Rough figures, taken from calculations and perturbed at random

[approximate HSE06] silicon, substitutional In impurity neighboring C in an interstitial position: binding energy of the complex (Fermi level in the middle of the gap, positive = bound) = 0.98 eV
[approximate HSE06] monoclinic hafnia (P2₁/c), substitutional La impurity at the Hf site neighboring a substitutional Sn impurity at the Hf site: binding energy of the complex ((La(Hf)-Sn(Hf))⁰ from La(Hf)⁰ + Sn(Hf)⁰, positive = bound) = 0.13 eV
[approximate r2SCAN] SiC (F-43m), Ge migration by the interstitial mechanism, 3C, charge 0: migration barrier in all three dimensions = 2.05 eV
[approximate HSE06] monoclinic zirconium dioxide (P2₁/c), substitutional C impurity at the O site neighboring a substitutional Ge impurity at the Zr site: binding energy of the complex (neutral pair from neutral constituents, positive = bound) = 2.14 eV
[approximate HSE06] α-aluminum oxide (R-3c), substitutional Ga impurity at the Al site neighboring a substitutional Y impurity at the Al site: (0/2-) defect level above the top of the valence band = 7.63 eV
[approximate HSE06] ordered Hf₀.₅Zr₀.₅O₂ (Pc), substitutional F impurity at the O site neighboring a substitutional N impurity at the O site, an ordered alloy: binding energy of the complex (Fermi level at the conduction band minimum, positive = bound) = -0.17 eV
[approximate HSE06] alpha-quartz silicon dioxide (P3₂21), substitutional N impurity at the O site neighboring Li in an interstitial position (remark: the host may rearrange around N_O–Li_i(-2); some electrons of N_O–Li_i(-2) may be the host's own; the host may rearrange around Li_i(-1)): binding energy of the complex (Fermi level at the conduction band minimum, positive = bound) = -0.08 eV
[approximate HSE06] wurtzite AlN (P63mc), Li on Al's site next to Ti on Al's site: binding energy of the complex ((Li(Al)-Ti(Al))⁰ from Li(Al)⁻ + Ti(Al)⁺, positive = bound) = 0.97 eV